Surrogate-model predictions

tetragonal strontium titanate, C_O-Fᵢ complex
functional: ML-estimated HSE06
E_b (positive if bound) for C_O•••• + Fᵢ′ -> (C_O–Fᵢ)•••: 0.83 eV

α-alumina in R3̄c, Fe_Al-Ga_Al complex
functional: ML-estimated HSE06
E_b (positive if bound) for Fe_Al′ + Ga_Al′′ -> (Fe_Al–Ga_Al)′′′: -0.44 eV

gallium arsenide, Se_As-Sn_Ga complex
functional: ML-estimated HSE06
E_b (positive if bound) for E_F at the CBM: 0.16 eV

InGaZnO4 in P2/m, Mn on Ga's site next to N on O's site, an ordered alloy
functional: ML-predicted HSE06
E_b (positive if bound) for Mn_Ga× + N_O•••• -> (Mn_Ga–N_O)••••: 0.16 eV

wurtzite GaN in P63mc, Lu on Ga's site next to W on Ga's site
functional: ML-predicted HSE06
E_b (positive if bound) for Lu_Ga× + W_Ga× -> (Lu_Ga–W_Ga)×: 0.23 eV

zinc oxide, pair made of a Na-for-Zn substitution and the vanadium interstitial
functional: ML-estimated HSE06
E_b (positive if bound) for Na_Zn′ + vanadiumᵢ•• -> (Na_Zn–vanadiumᵢ)•: 1.34 eV

HZO in Pc, As_O-Re_Hf complex, ordered mixed crystal
functional: estimated HSE06
E_b (positive if bound) for As_O• + Re_Hf••• -> (As_O–Re_Hf)••••: 0.51 eV

HfO2 in Pca21, Lu on Hf's site next to interstitial O
functional: ML-HSE06
E_b (positive if bound) for Lu_Hf× + Oᵢ•• -> (Lu_Hf–Oᵢ)••: 0.67 eV

gallium phosphide, Ag_Ga-In_Ga complex
functional: surrogate HSE06
E_b (positive if bound) for E_F at the VBM: 0.05 eV

wurtzite beryllium oxide, Ba_Be-Ti_Be complex
functional: estimated HSE06
E_b (positive if bound) for neutral defects: 0.56 eV

monoclinic zirconia in P2₁/c, Ba_Zr-Sr_Zr complex
functional: ML-predicted HSE06
E_b (positive if bound) for neutral defects: 1.54 eV

C in Fd-3m, Mg on C's site next to Y on C's site
functional: ML-HSE06
E_b (positive if bound) for E_F at the CBM: 0.65 eV